Machine-learning estimates, not calculations

Bi(0001) coating on TiSi(001); ML-estimated r²SCAN+rVV10 (remark: this method has passed no lab check, and failed one on pairs that react); separation work 1 J/m^2
tetragonal Sn(110)/α-Co2Si(001) interface; ML-estimated r²SCAN+rVV10; ideal work of separation (W_sep) 2.6 J/m^2
tetragonal NbP(101)/tetragonal Sn(100) interface; ML-estimated r²SCAN+rVV10; ideal work of separation (W_sep) 1.8 J/m^2
cubic LuS(100)/cubic AlP(100) interface; ML-estimated r²SCAN+rVV10 (remark: this method failed a lab check: work of separation); ideal work of separation (W_sep) 1.7 J/m^2